Machine-learning estimates, not calculations

CaF2 (calcium fluoride) (space group #225), beryllium-molybdenum pair (Be_Ca–Mo_Ca)
functional: surrogate hybrid DFT (HSE06)
binding energy for Be_Ca^× + Mo_Ca′ → (Be_Ca-Mo_Ca)′ (> 0 is attractive): 0.84 eV

cubic diamond (C), gold-platinum pair (Au_C–Pt_C)
functional: estimated hybrid DFT (HSE06)
binding energy for Au_C^× + Pt_C^× → (Au_C-Pt_C)^× (> 0 is attractive): 5.3 eV

HfZrO4 (hafnium zirconium oxide) (space group #7), carbon-sulfur pair (C_Hf–S_O), alloy in an ordered configuration
functional: ML-hybrid DFT (HSE06)
binding energy for C_Hf′′′′ + S_O′ → (C_Hf-S_O)′′′′′ (> 0 is attractive): 1.97 eV

rhombohedral LaAlO3, migration of the cobalt interstitial, q = 0
functional: ML-predicted DFT (r2SCAN)
migration barrier: 1.44 eV

2H-WSe2, indium-sulfur pair (In_W–S_Se)
functional: ML-estimated hybrid DFT (HSE06)
remark: shallow levels aren't counted
double acceptor level (-/2-) above E_v: 0.62 eV

diamond cubic Si (space group Fd-3m), H on Si's site next to Te on Si's site
functional: ML-predicted hybrid DFT (HSE06)
remark: shallow levels aren't counted
acceptor level (0/-) above E_v: 0.92 eV

YOF (space group R-3m), Zr migration by the interstitial mechanism, rhombohedral, charge 0
functional: estimated DFT (r2SCAN)
migration barrier: 1.45 eV

rutile SnO2, fluorine-silicon pair (F_O–Si_Sn)
functional: ML-estimated hybrid DFT (HSE06)
binding energy for E_F at the VBM (> 0 is attractive): 0.06 eV